{"compound": "monoclinic AuTlS3", "space_group": "C2/c, monoclinic", "method": "ML-r2SCAN+rVV10", "predicted band gap [eV]": 0.88}
{"compound": "cubic Nb2Li4O7", "space_group": "F-43m, cubic", "method": "ML-r2SCAN meta-GGA", "predicted band gap [eV]": 4.36}
{"compound": "Bi23ScTi2O40", "space_group": "P1", "method": "ML-r2SCANh", "predicted band gap [eV]": 3.50}
{"compound": "tetragonal In3Zn2Ag3Se8", "space_group": "P4bm, tetragonal", "method": "ML-r2SCAN+rVV10", "predicted band gap [eV]": 0.54}
{"compound": "Mg3Zr9B2N10", "space_group": "P-3m1", "method": "ML-DFT (PBEsol)", "predicted band gap [eV]": 0.00}
{"compound": "triclinic BH15C8O6", "space_group": "P-1, triclinic", "method": "ML-r2SCANh", "predicted band gap [eV]": 5.90}
{"compound": "tetragonal InZn7Ba2", "space_group": "P-4m2, tetragonal", "method": "ML-r2SCAN meta-GGA", "predicted band gap [eV]": 0.00}
{"compound": "rhombohedral RhNiZn2MnZr9", "space_group": "R3, rhombohedral", "method": "ML-r2SCAN meta-GGA", "predicted band gap [eV]": 0.00}
{"compound": "monoclinic Ru3As", "space_group": "C2/m, monoclinic", "method": "ML-DFT (PBEsol)", "predicted band gap [eV]": 0.00}
{"compound": "tetragonal Bi2CuY", "space_group": "P4/nmm, tetragonal", "method": "ML-r2SCAN+rVV10", "predicted band gap [eV]": 0.00}
{"compound": "orthorhombic ZnCu2Ag6", "space_group": "Immm, orthorhombic", "method": "ML-r2SCAN meta-GGA", "predicted band gap [eV]": 0.00}
{"compound": "CsNi4Ge3", "space_group": "P4/mmm", "method": "ML-r2SCAN+rVV10", "predicted band gap [eV]": 0.00}
{"compound": "hexagonal Li5C18As", "space_group": "P-6m2, hexagonal", "method": "ML-r2SCAN meta-GGA", "predicted band gap [eV]": 0.00}
{"compound": "tetragonal GaCoLa", "space_group": "P4/nmm, tetragonal", "method": "ML-r2SCAN+rVV10", "predicted band gap [eV]": 0.00}
{"compound": "triclinic Ga2Mg2Ag5", "space_group": "P-1, triclinic", "method": "ML-r2SCAN meta-GGA", "predicted band gap [eV]": 0.00}
{"compound": "La2Co2Pd3", "space_group": "C2/m", "method": "ML-r2SCAN meta-GGA", "predicted band gap [eV]": 0.00}
{"compound": "tetragonal IrO", "space_group": "P4_2/mmc, tetragonal", "method": "ML-r2SCAN meta-GGA", "predicted band gap [eV]": 0.00}
{"compound": "tetragonal AlCu3Ca2Te4", "space_group": "P-4m2, tetragonal", "method": "ML-r2SCAN meta-GGA", "predicted band gap [eV]": 0.00}
{"compound": "hexagonal In4Mg6Ca", "space_group": "P-6m2, hexagonal", "method": "ML-r2SCAN meta-GGA", "predicted band gap [eV]": 0.00}
{"compound": "Ti4In6Ga3Cu2", "space_group": "I4/mmm", "method": "ML-DFT (PBEsol)", "predicted band gap [eV]": 0.00}
{"compound": "orthorhombic WUC2", "space_group": "Pnma, orthorhombic", "method": "ML-r2SCAN meta-GGA", "predicted band gap [eV]": 0.00}
{"compound": "trigonal ThLiSb2", "space_group": "P321, trigonal", "method": "ML-r2SCAN meta-GGA", "predicted band gap [eV]": 0.00}
{"compound": "orthorhombic Ga4Sc2Y", "space_group": "Immm, orthorhombic", "method": "ML-r2SCAN meta-GGA", "predicted band gap [eV]": 0.00}
{"compound": "hexagonal NbThTe4", "space_group": "P6_3/mmc, hexagonal", "method": "ML-r2SCAN+rVV10", "predicted band gap [eV]": 0.00}